Crystal & Space group & Case & Theory & Result \\
\hline
TlPrTe₂ (thallium praseodymium telluride) & P1̄ & neutral Te vacancy, in the tellurium-rich limit & ML-DFT (r2SCAN) & formation energy 3.37 eV \\
Ti (titanium) & P6₃/mmc & single palladium impurity atom & ML-DFT (r2SCAN) & solution energy referenced to the solute's elemental chemical potential -0.73 eV \\